# Learned estimates of DFT results for materials that may not exist (not calculations)

Crystal	Symmetry	Theory	Remark	Estimated E_gap [eV]
V3RhPt12	P4/mmm	ML-DFT (r2SCAN)	-	0.00
Li2MgCe3O8	P63mc	ML-DFT (r2SCAN)	-	2.34
ZnCaSi3O8	Pnma, #62	ML-DFT (r2SCAN)	-	4.91
Ba2CaSn6B6Ir9	P3m1, #156	ML-DFT (r2SCAN)	-	0.00
Y2Zn4GaHf3	P-4m2	ML-DFT (r2SCAN)	-	0.00
Nd4B4O11F2	C2/c, #15	ML-DFT (r2SCAN)	4f levels left out	5.76
MnCo3Li2O8	C2/m, #12	ML-r2SCAN+U	-	1.25
RuV	Pm-3m, #221	ML-DFT (r2SCAN)	-	0.00